# Approximate values from a learned model

BaSrVF₆ (space group P-31c, no. 163) was studied in ML-r2SCAN+U, where its hole mass equals 38 m_e. Within ML-HSE06, Cl on F's site in Cs3ZrF7 (space group Cm) (remark: further charges may be stable) is found to have a transition level above valence band (+1/0) of 1.7 eV. The (20-23) surface plane of hafnium dichloride (HfCl₂) (space group P6₃/mmc, no. 194) was studied in ML-r²SCAN, where its surface energy equals 0.6 J/m2. foordite tin niobate was studied in ML-r2SCANh (remark: without LO-TO splitting), where its highest zone-center phonon frequency equals 897 cm-1. Within ML-HSE06, Bi vacancy in NaBiTi2O6 (space group Amm2) (remark: further charges may be stable) is found to have a transition level above valence band (0/-1) of 1.0 eV. K4Ag2InGaAs4 (space group C2/m) was studied in ML-r²SCAN, where its shear modulus equals 15 GPa. melt-quenched amorphous SiO₂–Al₂O₃–TiO₂ (80.4 mol% SiO₂, 11.7 mol% Al₂O₃, 7.8 mol% TiO₂) was studied in an ML model of a learned potential, where its density equals 2.3 g/cm³. Within ML-r²SCAN, Ti₃V₃Pd₂(100) surface (space group Pmm2, no. 25) is found to have a work function of 4.1 eV. melt-quenched amorphous Sc₀.₃₈Ti₀.₃₅La₀.₂₇O₁.₄₈N₀.₁₃ was studied in ML-r²SCAN (remark: a learned potential made the glass), where its predicted gap with tail states equals 3.0 eV. An oxygen monovacancy in Sr₃Sc₂MoO₉ (space group P-3m1, no. 164) was studied in an ML model of the study of a defect (r2SCAN, against HSE06's band edges, with one trapped carrier's self-interaction removed) (remark: further charges may be stable), where its defect's formation energy in mid-gap, under the growth that favours it equals -1.9 eV. Mg₃ZnS₄ (space group I-42m, no. 121) was studied in ML-r2SCAN+rVV10, where its mean lattice thermal conductivity with one isotope of each element at 300 K by the Boltzmann equation in r2SCAN equals 17 W/(m K). Within ML-r²SCAN, CsIr (space group Cmcm, no. 63) is found to have a bulk modulus of 25 GPa. Within ML-r²SCAN, the (10-11) surface of Mo3B (space group P6322) is found to have a surface energy of 3.0 J/m2. Within ML-r²SCAN, Sr23PtNb4O32 (space group Cm) is found to have a mean electron effective mass of 6 m_e. Within ML-r²SCAN, Mg₄PdAu₃ (space group R-3m, no. 166) is found to have a plasma frequency of 7.9 eV. Within ML-r²SCAN, Ge₃TeS₂ (space group P3m1, no. 156) is found to have an electronic permittivity by r2SCAN of 24. A neutral cobalt monovacancy in CaCoGa (space group Pnma, no. 62) (Co-rich limit) was studied in ML-r²SCAN, where its formation energy equals 0.4 eV. Within ML-r²SCAN, Ga5SiC (space group Cmcm) is found to have a predicted band gap of 0.0 eV. Within ML-HSE06, Fe on Mo's site in Ag2Mo2O7 (space group P-1) (remark: further charges may be stable) is found to have a transition level above valence band (0/-1) of 0.5 eV. the BaSb₂O₆ (11-20) [P-31m]/Si (111) [Fd-3m] interface was studied in ML-r2SCAN+rVV10 with HSE06 band edges, where its valence offset (film less substrate) equals -3.6 eV. Within ML-r2SCAN+rVV10 with HSE06 band edges, the Li₃NbO₄ (110) [I-43m]/MgTe₂O₅ (110) [Pbcn] interface, lattice match 2 is found to have a valence offset (film less substrate) of -1.7 eV. Within ML-r²SCAN, BaTi₅₆Zn₉Ru₇Pt (space group C2/m, no. 12) is found to have a formation energy of -0.2 eV/atom. Within ML-HSE06, Ba₃La₄Te₈ (space group C2/m, no. 12) is found to have a predicted band gap of 0.0 eV. Within ML-r2SCAN+rVV10 with HSE06 band edges, Al₄CO₄ (010) [Cmc2₁] covered by CuSe₂ (010) [Pnnm] (remark: this method failed a lab check) is found to have an electron barrier of 2.4 eV.